{"formula": "TiAl3V2Cu6", "sg": "Cmc21", "case": "V and Cu on each other's sites, charge: 0", "xc": "ML-r²SCAN", "energy to exchange two nearby atoms [eV]": 0.8}
{"formula": "Sr2LaCoRuO7", "sg": "No. 8", "xc": "ML-HSE", "predicted band gap [eV]": 1.2}
{"formula": "BaCr2Tc4O20", "sg": "P2", "xc": "ML-HSE", "predicted band gap [eV]": 2.2}
{"formula": "ZrAg on InGaP2(110)", "xc": "ML-r²SCAN", "interface energy [J/m²]": -1.1}
{"formula": "lithium calcium orthosilicate", "sg": "No. 5", "xc": "ML-r²SCAN", "remark": "without LO-TO splitting", "highest zone-center phonon [cm⁻¹]": 945}
{"formula": "SrGaSi4N7", "sg": "No. 186", "case": "(11-20)-oriented surface, from the bulk band edges", "xc": "ML-r²SCAN", "ionization energy [eV]": 6.4}
{"formula": "Si0.96875Ge0.03125/Al0.25Ga0.75As on Si0.5Ge0.5(110)", "xc": "ML-HSE06 + SOC", "remark": "this method failed a lab check", "hole barrier from the first layer into the second [eV]": -0.1}
{"formula": "Gd5Y5Si3Ge3C2", "sg": "No. 14", "xc": "ML-r²SCAN", "bulk modulus [GPa]": 76}
{"formula": "Ba3Nb4O13", "sg": "No. 2", "case": "(310)-oriented surface, from the bulk band edges", "xc": "ML-r²SCAN", "ionization energy [eV]": 6.7}
{"formula": "titanium carbide (100)/ML h-BN contact", "xc": "ML-r²SCAN+rVV10", "unrelaxed work of separation [J/m²]": 0.4}
{"formula": "Ti3Mo", "sg": "No. 71", "case": "(015)-oriented surface", "xc": "ML-r²SCAN", "work function [eV]": 3.6}
{"formula": "Pt2CuAl3", "sg": "No. 123", "case": "(211)-oriented surface", "xc": "ML-r²SCAN", "work function [eV]": 4.6}
{"formula": "Hf4MnOs3", "sg": "Im-3m", "case": "(211) surface", "xc": "ML-r²SCAN+rVV10", "surface energy [J/m²]": 3.3}
{"formula": "tetragonal silver mercuric iodide", "xc": "ML-r²SCAN and r²SCAN+rVV10", "electronic permittivity": 5.3}
{"formula": "Cs2Ir2Pd2WBAs2", "sg": "No. 5", "case": "(010)-oriented surface", "xc": "ML-GGA-PBEsol", "surface energy [J/m²]": 0.3}
{"formula": "Ga5P3Se3", "sg": "Pmm2", "case": "O on P's site", "xc": "ML-HSE", "remark": "further charges may be stable", "transition level above valence band (0/-1) [eV]": 0.9}
{"formula": "amorphous germanium-silicon-arsenic-tellurium (21 at.% Ge, 17 at.% Si, 13 at.% As and 49 at.% Te)", "xc": "an ML model of a learned potential", "density [g/cm³]": 4.7}
{"formula": "tantalum (110) in contact with zinc aluminate (001)", "xc": "ML-r²SCAN+rVV10", "remark": "this method failed a lab check", "work of separation [J/m²]": 1.5}
{"formula": "SrHf(PO4)2", "sg": "P-3", "case": "temperature: 300", "xc": "ML-r²SCAN+rVV10", "mean lattice thermal conductivity with one isotope of each element at 300 K by the Boltzmann equation in r2SCAN [W/(m K)]": 1.2}
{"formula": "Al4SbAs3", "sg": "P-43m", "case": "Cu on Al's site", "xc": "ML-HSE", "remark": "further charges may be stable", "transition level above valence band (+1/0) [eV]": 0.0}
{"formula": "Pt2BN7F24", "sg": "R3m", "xc": "ML-G0W0 with spin-orbit coupling", "predicted band gap [eV]": 6.1}
{"formula": "La0.5Bi0.5Ga0.25Sc0.75O3/SrZrxTi1−xO3 (x = 0.75) heterojunction grown on Sr0.5Pb0.5HfO3(001)", "xc": "an ML model of a dielectric-dependent hybrid + SOC", "remark": "this method failed a lab check", "hole barrier from the first layer into the second [eV]": 0.8}
{"formula": "LiSeOF5", "sg": "P1", "xc": "ML-r²SCAN", "shear modulus [GPa]": 8}
{"formula": "Ta2Ni3Cu", "sg": "No. 194", "xc": "ML-r²SCAN", "remark": "without LO-TO splitting", "highest zone-center phonon [cm⁻¹]": 339}